Read every value below as a machine-learned estimate of what the stated method would give, not as a calculation or measurement. Some random noise has been added.

With exchange and correlation described by ML-predicted HSE06, the interstitial trapping energy (energy before capture minus energy after, neutral charge states throughout) for Si containing an extra Sc atom between lattice sites attached to a cluster of three B substituted next to a vacancy is 4.52 eV.
With ML-predicted HSE06, the pair binding strength (energy by which the neutral pair lies below its separate neutral constituents) for an interstitial H atom directly beside Ba on the Si sublattice in silicon is about 2.2 eV.
The predicted interstitial trapping energy for a single O interstitial attached to the dopant-decorated vacancy InV in silicon (remark: all defects neutral), using ML-predicted HSE06, is 1.62 eV.
In this work, the binding energy (separated minus paired, all defects neutral) for Na at an interstitial site with Bi substituting for O as its nearest neighbour in LaAlO3 at the ML-predicted HSE06 level is about 3.31 eV.
The ML-predicted r2SCAN number for the relaxed adhesion energy (work per area to split the interface, minimized over which surface keeps the impurity) of W(110) on SiO2(0001) (quartz structure) with 0.18 ML of Si between them (remark: not checked against measurements) is 0.06 J/m².
When Br on the Se sublattice paired with the vanadium adatom at nearest-neighbour distance in monolayer MoSe2 is treated with ML-predicted HSE06, the binding energy (cost of moving the two defects far apart, all species neutral) is 2.19 eV.
Based on ML-predicted r2SCAN, the energy of segregation (dopant at the optimal interface site minus dopant in the semiconductor) for P on a host lattice site at the interface of Nb on Si(110) (remark: an idealized interface) is estimated at -0.95 eV.
If you need the film-substrate work of separation (including relaxation, with the impurity remaining on the surface where it is more stable) for an overlayer of Au(001) on rutile-type IrO2(101) with 9.2 H atoms per square nanometre at the buried interface (remark: not checked against measurements), ML-predicted r2SCAN gives 0.4 J/m².
Result for germanium containing substitutional Mg on the Ge site and a single Br atom replacing Ge as nearest neighbours, ML-predicted HSE06 level, pair binding energy (energy of the isolated neutral defects minus that of the neutral pair): 2.42 eV.
The pairwise binding energy obtained with ML-predicted HSE06 for interstitial H adjacent to a single Mn interstitial in MgO (remark: all defects neutral) is 3.6 eV.
As for a complex of an interstitial Ru atom and Sn at a site normally held by Ge at nearest-neighbour separation in SiGe, ordered as zinc blende (the real alloy is random), the binding energy (energy released when two neutral defects form a neutral pair) with ML-predicted HSE06 comes out at 0.3 eV.
Note on the C interstitial where YZn (relaxed from COD 1541248) meets Si(110) (remark: an idealized interface): segregation energy (dopant energy at the best interface site minus that inside the semiconductor) with ML-predicted r2SCAN is about -2.2 eV.
